Approximate values: calculated results with some random noise added.

The approximate r2SCAN result for the segregation free energy at grain boundaries (ΔF<sub>seg</sub>) of Li in hcp Co at 550 K is 0.0 eV.
With approximate HSE06, the pairing energy (neutral pair from neutral constituents, positive if bound) for the F–B complex (F<sub>i</sub>–B<sub>Ge</sub>) in diamond-cubic Ge is 1.75 eV.
In the case of the MgS<sub>0.4375</sub>Te<sub>0.5625</sub>/AlSb heterojunction grown on AlSb(110) (remark: this method failed a lab check: barrier for electrons), the conduction-band edge of AlSb above that of MgS<sub>0.4375</sub>Te<sub>0.5625</sub> from approximate HSE06+SOC is 0.18 eV.
In approximate HSE06, the pairing energy (E<sub>F</sub> at the VBM, positive if bound) associated with the Si–F complex (Si<sub>Al</sub>–F<sub>O</sub>) in rhombohedral perovskite AlLaO<sub>3</sub> is -0.3 eV.
The entry for the H–vacancy complex (H<sub>i</sub>–V<sub>O</sub>) in baddeleyite-type HfO<sub>2</sub> records the approximate PBE0 pairing energy ((V<sub>O</sub>–H<sub>i</sub>) (q = -1) formed from V<sub>O</sub> (q = 0) + H<sub>i</sub> (q = -1), positive if bound) as about 0.43 eV.
If approximate LDA (VASP, on a learned potential's structure) is used for a Σ13(134) grain boundary in Cu with S in hole 1 and O in hole 2 and O for its tight atom, the resulting grain boundary segregation energy per defect is about -1.23 eV.
The approximate HSE06 functional places the pairing energy (neutral pair from neutral constituents, positive if bound) for the H–vacancy complex (H<sub>i</sub>–V<sub>Zr</sub>) in baddeleyite (ZrO<sub>2</sub>) (remark: the host may rearrange around v_Zr–H_i(0); the host may rearrange around v_Zr(0); v_Zr can rearrange into a lower defect) at 4.4 eV.
Approximate r2SCAN puts the segregation free energy at grain boundaries (ΔF<sub>seg</sub>) for Br in the Cu matrix (T = 750 K) at -0.94 eV.
For the charge-state transition level (−/2−) referenced to the VBM for the S–C complex (S<sub>O</sub>–C<sub>Si</sub>) in low quartz (SiO<sub>2</sub>) (remark: C_Si–S_O(-2) can rearrange into a lower defect; some electrons of C_Si–S_O(-2) may be the host's own; C_Si–S_O can rearrange into a lower defect; the host may rearrange around C_Si–S_O(-2)), the approximate PBE0 value is 7.4 eV.
The table lists the approximate HSE06 pairing energy (E<sub>F</sub> at midgap, positive if bound) for the H–Y complex (H<sub>i</sub>–Y<sub>Hf</sub>) in hafnon (HfSiO<sub>4</sub>) as 0.67 eV.
